Machine-learning estimates, not calculations

monoclinic ZrO2, single F atom replacing O next to Ba substituting for Zr by ML-HSE06 -> association energy for Ba_Zr(0) + F_O(+1) → Ba_Zr–F_O(+1) 0.61 eV